ML-r2SCAN gives the Mg-Pt-Ag-Au compound Mg4Pt2AgAu (R-3m) a states at Fermi level with spin-orbit coupling of 0.311 per eV per atom. ML-r2SCAN gives YNi2Si2 (Pbcm) a states at Fermi level with spin-orbit coupling of 0.484 per eV per atom. ML-r2SCAN gives HfFe5SnSb3 (hafnium iron tin antimonide) (P4/nmm) a states at Fermi level with spin-orbit coupling of 0.480 per eV per atom. ML-r2SCAN predicts that YRu4In (F-43m) has a states at Fermi level with spin-orbit coupling of 1.13 per eV per atom. ML-r2SCAN gives ScRhSb2 (scandium rhodium antimonide) (P4/nmm) a states at Fermi level with spin-orbit coupling of 0.528 per eV per atom. ML-r2SCAN predicts that the Al-Sc-Zn compound AlScZn2 (Cmmm) has a states at Fermi level with spin-orbit coupling of 0.429 per eV per atom. ML-r2SCAN gives AlSc4Te2Se (P2/m) a states at Fermi level with spin-orbit coupling of 0.460 per eV per atom. ML-r2SCAN predicts that the Ti-Al-Ga-Ni compound Ti2Al6Ga9Ni2 (I-42d) has a states at Fermi level with spin-orbit coupling of 0.295 per eV per atom. ML-r2SCAN predicts that Rh2MgSb (rhodium magnesium antimonide) (Fm-3m) has a states at Fermi level with spin-orbit coupling of 0.618 per eV per atom. ML-r2SCAN gives the Ag-Zn compound Ag3Zn8 (C2/m) a states at Fermi level with spin-orbit coupling of 0.220 per eV per atom. ML-r2SCAN predicts that ordered BaPd2Ge0.5Sn0.5 (P-3m1) has a states at Fermi level with spin-orbit coupling of 0.572 per eV per atom. ML-r2SCAN gives NiPt6B3 (P1) a states at Fermi level with spin-orbit coupling of 0.371 per eV per atom.